# Learned estimates of DFT results (not first-principles results)

With ML-HSE06 hybrid DFT, we obtain for SbH6C4O3F9 [P-1, No. 2] an electronic permittivity of 2.05.
With ML-HSE06 hybrid DFT, we obtain for BaY4Ge5O17 [P21/m, No. 11] an electronic permittivity of 3.13.
With ML-HSE06, on the structure from r2SCAN+U, we obtain for MnFeO3 [R-3, No. 148] an electronic permittivity of 7.37.
With ML-r2SCAN meta-GGA, we obtain for 1:2 ordered perovskite barium magnesium tantalate an electronic permittivity by r2SCAN of 4.23.
With ML-HSE06 hybrid DFT, we obtain for Mg4O3S [P2/c, No. 13] an electronic permittivity of 3.52.
Calculations on titanium oxybromide [Pmmn, No. 59] with ML-r2SCAN+U+rVV10 and HSE06 yield an electronic permittivity of 4.12.
Calculations on Fr3CrF6 [Fm-3m, No. 225] with ML-r2SCAN+U and HSE06 yield an electronic permittivity of 2.40.
Calculations on La3YS6 [R-3, No. 148] with ML-r2SCAN meta-GGA yield an electronic permittivity by r2SCAN of 5.22.
Calculations on La3Ge6N11 [Amm2, No. 38] with ML-HSE06 hybrid DFT yield an electronic permittivity of 5.29.
With ML-r2SCAN meta-GGA, we obtain for Rb15InSn3P14Pd [P21, No. 4] an electronic permittivity of 5.33.
Calculations on K2ThS3 [C2/m] with ML-HSE06 hybrid DFT yield an electronic permittivity of 4.01.
With ML-r2SCAN meta-GGA, we obtain for AgZn2ScS4 [I-42m, No. 121] an electronic permittivity of 5.80.
With ML-HSE06 hybrid DFT, we obtain for Sr2SiO4 [Pnma] an electronic permittivity of 2.76.
Calculations on Ba2Sr3Hf3PtO13 [P3, No. 143] with ML-HSE06 hybrid DFT yield an electronic permittivity of 4.23.
Calculations on Cs2Li3Mg5In5F30 [I-4, No. 82] with ML-r2SCAN meta-GGA yield an electronic permittivity of 2.16.
Calculations on BaLa2S2F4 [I4/mmm, No. 139] with ML-r2SCAN and HSE06 yield an electronic permittivity of 4.00.
Calculations on Mg9Y2O12 [C2/m, No. 12] with ML-HSE06 hybrid DFT yield an electronic permittivity of 3.16.
With ML-r2SCAN meta-GGA, we obtain for Cs3AsTe3 [P21/m, No. 11] an electronic permittivity by r2SCAN of 5.19.
Calculations on Li2SrMgF6 [R3, No. 146] with ML-r2SCAN0 yield an electronic permittivity of 1.96.
Calculations on Na4Ac3PuS8 [R-3m, No. 166] with ML-r2SCAN meta-GGA yield an electronic permittivity of 4.58.
With ML-r2SCAN+U and HSE06, we obtain for SrW(AlO3)2 [R-3] an electronic permittivity of 3.42.
Calculations on Ba2SiSe2S2 [Ama2, No. 40] with ML-HSE06 hybrid DFT yield an electronic permittivity of 4.53.
With ML-r2SCAN and r2SCAN+rVV10, we obtain for MgHg2ZnTe4 [I-4, No. 82] an electronic permittivity of 8.8.
With ML-HSE06, on the structure from r2SCAN, we obtain for Na2Ca2O3 [P21/c, No. 14] an electronic permittivity in HSE06 of 2.91.
Calculations on SnVO(AsO4) [P-1] with ML-HSE06 hybrid DFT yield an electronic permittivity of 4.66.
Calculations on Ba2BiV3O11 [P-1] with ML-HSE06 hybrid DFT yield an electronic permittivity of 3.78.
Calculations on Rb3Y2UTe6 [C2/m, No. 12] with ML-r2SCAN meta-GGA yield an electronic permittivity by r2SCAN of 6.07.
Calculations on BaCaMgSb2 [Cmc21] with ML-r2SCAN and r2SCAN+rVV10 yield an electronic permittivity of 9.2.
With ML-r2SCAN meta-GGA, we obtain for GaAlF6 [R-3, No. 148] an electronic permittivity of 2.05.
Calculations on MgGaP12ON21 [P21/m, No. 11] with ML-HSE06 hybrid DFT yield an electronic permittivity of 4.04.
With ML-HSE06 hybrid DFT, we obtain for K10Na2Pu4CoO16 [I-4, No. 82] an electronic permittivity of 3.31.
With ML-r2SCAN meta-GGA, we obtain for CuPtTeO6 [C2/c, No. 15] an electronic permittivity by r2SCAN of 6.17.